According to ML-r²SCAN+rVV10, a (010)-oriented surface of chromium sesquioxide in P21/c has an IP of 5.22 eV.
At the ML-r²SCAN level, a (110)-oriented surface of TlBaGeTaO6 in F-43m shows an IP of 5.86 eV.
According to ML-r²SCAN+rVV10, a (0001)-oriented surface of Li6NbTe4I3 in R3 has an IP of 5.87 eV.
At the ML-r²SCAN level, a (11-22)-oriented surface of TlRaIO6 in P312 shows an IP of 6.05 eV.
According to ML-r²SCAN, the (010) surface of HTa3O8 in P21/c has an IP of 8.17 eV.
According to ML-r²SCAN, a (001)-oriented surface of Ca2ScGaTe5 in Pnma has an IP of 5.38 eV.
At the ML-r²SCAN+U+rVV10 level, the (01-12) surface of Cs9Ce2Mn2Cl18 in R-3c shows an IP of 3.46 eV.
According to ML-r²SCAN+rVV10, a (0001)-oriented surface of CuRhP2Te6 in R-3 has an IP of 5.11 eV.
At the ML-r²SCAN+rVV10 level, a (102)-oriented surface of Ba2InAs2F in I-42d shows an IP of 3.67 eV.
At the ML-r²SCAN+rVV10 level, the (331) surface of Ce2La2O7 in Fd-3m shows an IP of 5.19 eV.
According to ML-r²SCAN, a (100)-oriented surface of Na5H7Se4O18 in P-1 has an IP of 7.45 eV.
At the ML-r²SCAN level, a (110)-oriented surface of eulytine-type Ge3Bi4O12 shows an IP of 6.54 eV.